# Machine-learning estimates for known or invented materials (not first-principles results)

ML-r2SCAN+rVV10 predicts that SrBr<sub>2</sub> (strontium bromide) [P-3m1] has a splitting between the lowest and second-lowest conduction bands of 1.40 eV. ML-r²SCAN gives Ba2 F20 W1 Zr3 [P1] a splitting between the lowest and second-lowest conduction bands of 0.56 eV. ML-r²SCAN predicts that La1 N4 Y3 [R-3m] has a splitting between the lowest and second-lowest conduction bands of 1.83 eV. ML-r2SCAN+rVV10 gives ordered Mg<sub>0.25</sub>Cd<sub>0.75</sub>Te [I-42m] a splitting between the lowest and second-lowest conduction bands of 1.21 eV. ML-r²SCAN predicts that Al1 Mg1 N21 Sr5 Zr12 [Pmm2] has a splitting between the lowest and second-lowest conduction bands of 0.33 eV. ML-r²SCAN gives Be1 O6 Ta2 [P4<sub>2</sub>/mnm] a splitting between the lowest and second-lowest conduction bands of 0.21 eV. ML-r2SCAN+rVV10 predicts that AuBr (gold(I) bromide) [P4<sub>2</sub>/ncm] has a splitting between the lowest and second-lowest conduction bands of 0.12 eV. ML-r²SCAN predicts that Ga4 O9 Pr2 [Pbam] has a splitting between the lowest and second-lowest conduction bands of 0.84 eV. ML-r2SCAN+rVV10 predicts that ordered NaBr<sub>0.25</sub>Cl<sub>0.75</sub> [Cmmm] has a splitting between the lowest and second-lowest conduction bands of 1.68 eV. ML-r2SCAN+rVV10 gives AgK2P [P21/c] a splitting between the lowest and second-lowest conduction bands of 0.27 eV. ML-r²SCAN gives CsRh(SeO4)2 [P-3] a splitting between the lowest and second-lowest conduction bands of 0.15 eV. ML-r2SCAN+rVV10 gives In5 Rb1 S8 [C2/m] a splitting between the lowest and second-lowest conduction bands of 0.64 eV. ML-r²SCAN gives Hg1 La2 S5 Sr1 [I4/mcm] a splitting between the lowest and second-lowest conduction bands of 0.37 eV. ML-r²SCAN predicts that Al1 Ca2 Nb1 O6 [I4/m] has a splitting between the lowest and second-lowest conduction bands of 0.04 eV. ML-r2SCAN+rVV10 predicts that C6H3Cl2OTl [P-3c1] has a splitting between the lowest and second-lowest conduction bands of 0.05 eV. ML-r²SCAN gives La2 Li1 O4 Rb1 [Cmcm] a splitting between the lowest and second-lowest conduction bands of 0.09 eV. ML-r²SCAN gives C<sub>5</sub>H<sub>9</sub>NO<sub>5</sub>Rh [P-1] a splitting between the lowest and second-lowest conduction bands of 0.09 eV. ML-r²SCAN predicts that B4 Bi1 O12 Sc3 [R32] has a splitting between the lowest and second-lowest conduction bands of 0.28 eV. ML-r²SCAN gives La1 Na3 Sb2 [P-3m1] a splitting between the lowest and second-lowest conduction bands of 0.81 eV. ML-r2SCAN+rVV10 predicts that Hf1 P2 Se7 [C2] has a splitting between the lowest and second-lowest conduction bands of 0.26 eV. ML-r2SCAN+rVV10 gives Bi2 Sr9 Te6 [R-3m] a splitting between the lowest and second-lowest conduction bands of 0.13 eV. ML-r²SCAN predicts that La2 O4 Si1 Te1 [P1] has a splitting between the lowest and second-lowest conduction bands of 0.07 eV. ML-r2SCAN+rVV10 gives Cl3 Cs2 I5 K1 P3 Sn1 [I4mm] a splitting between the lowest and second-lowest conduction bands of 0.14 eV. ML-r2SCAN+rVV10 gives Ba1 S3 Si1 [P2<sub>1</sub>/c] a splitting between the lowest and second-lowest conduction bands of 0.04 eV.